Na4PoS (space group P4/mmm) was studied in ML-r2SCAN+rVV10, where its effective mass (holes) equals 1.4 mₑ.
Within ML-r2SCAN+rVV10, TeAsPSe6 (space group R-3) is found to have an effective mass (holes) of 1.1 mₑ.
Within ML-r2SCAN+rVV10, Te3Cl2 (space group P2_1/c) is found to have an effective mass (holes) of 1.2 mₑ.
CsCu2VSe4 (space group Ama2) was studied in ML-r²SCAN, where its effective mass (holes) equals 1.3 mₑ.
Hf2SnO5 (space group P21/c) was studied in ML-r2SCAN+rVV10, where its effective mass (holes) equals 1.7 mₑ.
Within ML-r2SCAN+U+rVV10, CaBi2O5 (space group P2_1/c) is found to have an effective mass (holes) of 4 mₑ.
Within ML-r²SCAN, LiSmMo2O8 (space group P4/mcc) is found to have an effective mass (holes) of 4 mₑ.
Within ML-r²SCAN, K2BaNpF8 (space group I-4m2) is found to have an effective mass (holes) of 48 mₑ.